Machine-learning estimates, not calculations

ML-r2SCAN+rVV10 predicts that cubic Nb₃Pt(111) with a face-centered cubic Ag(111) overlayer has a work of separation W_sep of 2.93 J m⁻².